Estimates, from a fitted model

GdHCr4Se9 has an ML-estimated volume per atom of 20.3 Å³.
Q: What is the ML-estimated average volume per atom of Li5BO4?
A: 8.63 Å³.
Worth remembering: Sr2Ba(BO3)2 has an ML-estimated volume per atom of 14.3 Å³.
In the case of rhombohedral GaOScSi (#166), the room-temperature ML-estimated atomic volume Ω is 15.43 Å³.
What's the ML-estimated volume per atom of Sr9Ni2Zn4O14? It's 15.26 Å³.
Note that the room-temperature ML-estimated volume per atom of CaGd6Si3B6H2S26 is 19.27 Å³.
Hi all, just a reminder that the ML-estimated average volume per atom of HoRe3O12 is 16.80 Å³.
Product: AgCaPC2O6
ML-estimated volume per atom: 14.9 Å³